Approximate values: calculated results with some random noise added.

Our approximate HSE06 (VASP, unrelaxed) estimate of the segregation energy from the bulk for the B_Ge substitutional defect with 5 Ti, 1 Ge and 1 Si neighbours in the a-Ti0.50(Si,Ge)0.50 contact layer on Si0.5Ge0.5 (site 3 of sample 13) is -0.72 eV.
Evaluating the segregation energy from the bulk for Ga substituting for Si in atomic plane 4 of the interface between amorphous Ti0.33(Si,Ge)0.67 and Si0.5Ge0.5 (site 1, coordinated by 1 Ge and 3 Si, sample 2) with approximate r2SCAN (VASP, unrelaxed, k points: 4) gives 0.19 eV.
Based on approximate r2SCAN (VASP, unrelaxed, k points: 4), the segregation energy from the bulk for P substituting for Si in atomic plane 4 of the interface between amorphous Ti0.62(Si,Ge)0.38 and Si0.5Ge0.5 (site 1, coordinated by 2 Ge and 2 Si, sample 1) is estimated at about -0.4 eV.
Entry for Ga for Si in plane 3 (site 3, with 4 Si as neighbours) at a contact of amorphous Ni0.50Si0.50 on Si, sample 4: approximate HSE06 + spin-orbit coupling segregation energy from the bulk = about -0.1 eV.
Turning to Si-site P at the junction of amorphous Ti0.50(Si,Ge)0.50 with Si0.5Ge0.5 (wide sample no. 10, plane 3, site no. 1, local environment: 1 Ge, 3 Si), the approximate HSE06 + spin-orbit coupling segregation energy from the bulk amounts to -0.7 eV.
The approximate r2SCAN (VASP, relaxed, cutoff ev: 400) number for the segregation energy from the bulk of C substituting for Si in atomic plane 4 of the interface between amorphous Ti0.62(Si,Ge)0.38 and Si0.5Ge0.5 (site 1, coordinated by 2 Ge and 2 Si, sample 3) is 0.1 eV.
When interstitial B in the amorphous film of an a-Ti0.50(Si,Ge)0.50/Si0.5Ge0.5 contact (site 2, 3 Ti, 2 Ge and 4 Si neighbors, sample 16) is treated with approximate HSE06 (Ansatz, unrelaxed, k points: 2), the segregation energy from the bulk is -0.34 eV.
This section concerns a-Ni0.50(Si,Ge)0.50/Si0.5Ge0.5 interface model 2 with Sn_Ge in plane 2 (site 4, first shell of 2 Ge and 2 Si), whose segregation energy from the bulk in approximate HSE06 + spin-orbit coupling is 0.1 eV.
